# Approximate values from a learned model for possibly hypothetical materials

Within ML-r²SCAN, monoclinic Ba3LaAlSiO8 (#7) is found to have an optical permittivity ε_opt of 3.48.

Within ML-r2SCAN and HSE06, rhombohedral Sc3CrS6 (#148) is found to have an optical permittivity ε_opt of 7.36.